Q: What does ML-r2SCAN+rVV10 give for MgCaK2P2 in No. 72?
A: The effective mass of electrons is 0.3 m_e.

Task: estimate the ML-r2SCAN+rVV10 result for H25C28S2N7O10 in P3121.
Answer: effective mass of electrons 12 m_e

Task: estimate the ML-DFT (r2SCAN) result for NbSrPO6 in No. 12.
Answer: effective mass of electrons 2.3 m_e

Q: What does ML-r2SCAN+rVV10 give for Ta4Rb6S25 in No. 15?
A: The effective mass of electrons is 4 m_e.

Task: estimate the ML-DFT (r2SCAN) result for CaGeO2(OH)2 in Cc.
Answer: effective mass of electrons 0.5 m_e

Q: What does ML-r2SCAN+U+rVV10 give for Mo3RbCl7 in No. 15?
A: The effective mass of electrons is 9 m_e.

Task: estimate the ML-DFT (r2SCAN) result for Ag7TaS6 in Pc.
Answer: effective mass of electrons 0.3 m_e

Q: What does ML-DFT (r2SCAN) give for ordered Cs2W0.5Mo0.5O4 in No. 8?
A: The effective mass of electrons is 5 m_e.